Machine-learning estimates, not calculations

compound; functional; separation work [J/m^2]
RhSi (111)/Ta2GaC (0001) interface; estimated r2SCAN+rVV10; 4.79
IrGe (011)/Fe2B (001) interface; estimated r2SCAN+rVV10; 3.3